Estimates for ideal, clean interfaces

[estimated r2SCAN+rVV10] I41md TaAs (001)/Fm-3m SrF2 (111) (remark: this method failed a lab check: work of separation): work of separation per unit area = 0.4 J m⁻²
[estimated r2SCAN+rVV10] Fm-3m TiC (100)/R3m NiS (10-11): work of separation per unit area = 1.8 J m⁻²
[estimated r2SCAN+rVV10] P4/mmm CoPt (001)/Pnma YCuS2 (001) (remark: this method failed a lab check: work of separation): work of separation per unit area = 1.9 J m⁻²
[estimated r2SCAN+rVV10] P-3m1 PdTe2 (0001)/P6/mmm YbSi2 (10-11): work of separation per unit area = 1 J m⁻²